Approximate values from a learned model for real and hypothetical materials (not simulated directly):

ML-r2SCAN+rVV10 gives FeO(OH) (2L) (remark: this method failed a lab check) an ideal work of separation of 0.91 J m⁻².